Approximate values from a learned model for real and hypothetical materials (not calculations).

We ran ML-r2SCAN+rVV10 with HSE06 band edges on Cu (111) deposited on Ca-terminated CaZrO₃ (010) and found that its electron barrier is 2.2 eV.
We ran ML-r2SCAN+rVV10 with HSE06 band edges on cubic K₂S (111) on hexagonal MoSe₂ (0001) and found that its valence offset (film less substrate) is 0.5 eV.
We ran ML-r²SCAN on C₆CoK₃N₆ (No. 14) and found that its hole mass is 21 m_e.
When the (012) surface of HfMg2C2 (Fddd) is calculated with ML-r²SCAN, the work function is 3.5 eV.
When the hexagonal La (0001)/trigonal SrZn₂As₂ (0001) contact is calculated with ML-r2SCAN+rVV10 with HSE06 band edges (remark: this method failed a lab check), the electron barrier is 0.5 eV.
When the (010) surface plane of PdScZn (No. 63) is calculated with ML-RPBE, the adsorption energy of H by RPBE is -0.2 eV.
We ran ML-DD-RSH-CAM on Yᵢ in copper(I) aluminate (No. 194) (remark: further charges may be stable) and found that its transition level above valence band (+1/0) is 3.3 eV.
We ran ML-r2SCAN+rVV10 with HSE06 band edges on the trigonal PtSe₂ (0001)/rhombohedral Ba₃Nb₂O₈ (011̄5) contact, fit 2 (remark: this method failed a lab check) and found that its electron barrier is 3.4 eV.
When CaCuSb (No. 194) is calculated with ML-r2SCAN+rVV10 (remark: without LO-TO splitting), the highest zone-center phonon is 224 cm-1.
We ran ML-r2SCAN with HSE06 band edges on N on O's site in KTcO4 (I41/a) (remark: further charges may be stable) and found that its transition level above valence band (+1/0) is 2.2 eV.
We ran ML-r²SCAN on B₂₄CaHf₁₆La₃ (No. 13) and found that its shear modulus is 132 GPa.
We ran ML-r²SCAN on Ca₆Ni₇Ru₃Ti₃Zn₁₈ (No. 105) and found that its shear modulus is 41 GPa.
When the Bi (011̄2)/1L-BiOBr junction is calculated with ML-r2SCAN+rVV10, the unrelaxed work of separation is 0.3 J/m².
We ran ML-r2SCAN+rVV10 on melt-quenched amorphous zinc tungsten silicon oxide (Zn₀.₈₃W₀.₁₄Si₀.₀₃O₁.₃₁) (remark: a learned potential made the glass) and found that its formation energy is -1.8 eV/atom.
When melt-quenched amorphous SiZnLaON (28.9 at.% Si, 8.4 at.% Zn, 2.8 at.% La, 38.3 at.% O and 21.5 at.% N) is calculated with ML-HSE06 (remark: a learned potential made the glass), the estimated gap with tail states is 4.1 eV.
We ran ML-r2SCAN+rVV10 with HSE06 band edges on cubic C (110) on cubic MgTe₂ (110) and found that its valence offset (film less substrate) is -0.7 eV.